Neural-network predictions for known or invented materials:

With ML-DFT-r2SCAN, we obtain for the Sc–In exchange defect in indium scandium oxide (InScO₃) [P6₃/mmc] (charge: 0) an E_f (close antisite pair) of 0.28 eV.
Calculations on the Au–Hg exchange defect in intermetallic AuHg₂ [Fm3̄m] (charge: 0) with ML-DFT-r2SCAN yield an E_f (close antisite pair) of 0.43 eV.
With ML-DFT-r2SCAN, we obtain for the Mn–Ba exchange defect in barium copper manganese selenide (BaCuMnSe₃) [P2₁/m] (charge: 0) an E_f (close antisite pair) of 2.24 eV.
With ML-DFT-r2SCAN, we obtain for the B–Sc exchange defect in scandium boride (Sc₃B₄) [R3̄m] (charge: 0) an E_f (close antisite pair) of 7.37 eV.
With ML-DFT-r2SCAN, we obtain for the Lu–Np exchange defect in lutetium neptunium oxide (LuNpO₄) [I4₁/a] (charge: 0) an E_f (close antisite pair) of 1.71 eV.
With ML-DFT-r2SCAN, we obtain for the Ge–V exchange defect in strontium vanadium germanide (SrV₂Ge₂) [I4/mmm] (charge: 0) an E_f (close antisite pair) of 3.01 eV.
Calculations on Pb and Rh on each other's sites in Sc6Rh8Pb3 [P4/mmm] (charge: 0) with ML-DFT-r2SCAN yield an E_f (close antisite pair) of 1.70 eV.
Calculations on Ga and Au on each other's sites in Au2Ga [Pnma] (charge: 0) with ML-DFT-r2SCAN yield an E_f (close antisite pair) of 0.63 eV.
With ML-DFT-r2SCAN, we obtain for the Sb–Co exchange defect in strontium cobalt antimonide (SrCo₂Sb₂) [I4/mmm] (charge: 0) an E_f (close antisite pair) of 3.14 eV.
With ML-DFT-r2SCAN, we obtain for Ti and Ca on each other's sites in Ca2Ti3 [Pma2] (charge: 0) an E_f (close antisite pair) of 1.33 eV.
Calculations on Zn and Sr on each other's sites in Sr5Zn2Sn5 [P63/m] (charge: 0) with ML-DFT-r2SCAN yield an E_f (close antisite pair) of 2.26 eV.
With ML-DFT-r2SCAN, we obtain for the Be–Nb exchange defect in beryllium niobium oxide (Be₅Nb₄O₁₅) [P3̄m1] (charge: 0) an E_f (close antisite pair) of 1.99 eV.
With ML-r2SCAN+rVV10, we obtain for the Cd–Hg exchange defect in mercury cadmium selenide (HgCdSe₂) [Pmn2₁] (charge: 0) an E_f (close antisite pair) of 0.01 eV.
With ML-r2SCAN+rVV10, we obtain for the Bi–Zr exchange defect in intermetallic ZrBi [Fm3̄m] (charge: 0) an E_f (close antisite pair) of 3.40 eV.
With ML-DFT-r2SCAN, we obtain for the Ca–Mn exchange defect in calcium manganese arsenide (CaMn₂As₂) [P3̄m1] (charge: 0) an E_f (close antisite pair) of 2.37 eV.
Calculations on the Ca–Al exchange defect in barium calcium aluminum oxide (Ba₂CaAl₂O₆) [R3̄m] (charge: 0) with ML-DFT-r2SCAN yield an E_f (close antisite pair) of 2.95 eV.
With ML-DFT-r2SCAN, we obtain for the La–Ti exchange defect in intermetallic Ti₃La₅ [P4/mmm] (charge: 0) an E_f (close antisite pair) of 0.86 eV.
With ML-DFT-r2SCAN, we obtain for Sr and Ir on each other's sites in BaSrIr4S8 [Fd-3m] (charge: 0) an E_f (close antisite pair) of 3.50 eV.
With ML-DFT-r2SCAN, we obtain for the Co–Pt exchange defect in PtCoTeO₆ [P4₂nm] (charge: 0) an E_f (close antisite pair) of 1.32 eV.
With ML-DFT-r2SCAN, we obtain for Co and Ge on each other's sites in CoGe [P213] (charge: 0) an E_f (close antisite pair) of 2.77 eV.
Calculations on the Mn–Se exchange defect in manganese tantalum selenide (MnTa₃Se₆) [P6₃22] (charge: 0) with ML-DFT-r2SCAN yield an E_f (close antisite pair) of 5.17 eV.
With ML-DFT-r2SCAN, we obtain for Ge and Zr on each other's sites in Zr3Ge [P42/n] (charge: 0) an E_f (close antisite pair) of 3.06 eV.
Calculations on the Te–Zn exchange defect in MoZnTeO₆ [P2₁2₁2] (charge: 0) with ML-r2SCAN+rVV10 yield an E_f (close antisite pair) of 2.19 eV.
Calculations on the Ho–Nb exchange defect in holmium niobium germanide (HoNbGe) [P4/nmm] (charge: 0) with ML-DFT-r2SCAN yield an E_f (close antisite pair) of 2.07 eV.